# Properties predicted by machine learning (not first-principles results)

ML-r2SCAN+rVV10 with HSE06 band edges run on HfTe2–1L-WS2 interface (remark: this method failed a lab check) finished: electron barrier = 1.06 eV
ML-DFT-r2SCAN run on ThTi6N2 (P21212) finished: mean linear thermal expansion at 300 K = 6.7 ppm/K
ML-r2SCAN+rVV10, quasi-harmonic to first order run on V2CdSn2GeI12 (P-1) finished: mean linear thermal expansion at 300 K by r2SCAN = 23.9 10⁻⁶/K
ML-r2SCAN+U and PBEsol+U run on UV3O10 (P-1) finished: static permittivity = 37.7
ML-r2SCAN+U run on Sm2Mo2O7 (I41/a) finished: energy of formation = -2.94 eV/atom
ML-DFT-HSE06 run on non-crystalline SiAsTe (atomic ratio Si:As:Te = 8:23:69) (remark: a learned potential made the glass) finished: estimated gap without tail states = 1.36 eV
ML-DFT-r2SCAN run on Y2Co4GaGe3 (P-4m2) finished: bulk modulus = 117 GPa
ML-r2SCAN+rVV10 run on SrGa2Te4 (C2/m) finished: estimated band gap = 0.64 eV